compound & functional & remark & p-type barrier height [eV] \\
\hline
IrGe(001)/Li$_2$S(110) interface & ML-r2SCAN+rVV10 with HSE06 band edges & this method failed a lab check & 2.54 \\
NdSe(100)/Cu$_2$SiSe$_3$(010) interface & ML-r2SCAN+rVV10 with HSE06 band edges & this method failed a lab check; 4f levels left out & 0.88 \\